Values estimated by a neural network for real and hypothetical materials (not calculations)

The Sn–Ni exchange defect in NiSc6Sn2 [P-62m, #189] (charge: 0) was studied in ML-r²SCAN, where its energy to exchange two nearby atoms equals 1.31 eV.